Machine-learning estimates, not calculations

crystal & space group & system & functional & result \\
\hline
HfO2 & - & N_O + V_O complex, q = -1, monoclinic & surrogate r2SCAN & migration barrier 3.2 eV \\
4H-SiC & P63mc & nearest-neighbour pair of substitutional Sc on the Si site and Ta occupying one Si site & ML-HSE06 & binding energy for all-neutral constituents 2.53 eV \\